ML estimates for possibly hypothetical materials.

compound; method; remark; Φ_Bn [eV]
TiNi2Ga on α-Ga2O3(0001); ML-r2SCAN with HSE06 band edges; this method failed a lab check; 0.27
film of Ta2Ni on diamond(111); ML-r2SCAN with HSE06 band edges; this method failed a lab check; 4.08
film of Cu2Sb on β-Ga2O3(-201); ML-r2SCAN with HSE06 band edges; this method failed a lab check; 0.82
film of WIr3 on α-Ga2O3(0001); ML-r2SCAN with HSE06 band edges; this method failed a lab check; 1.19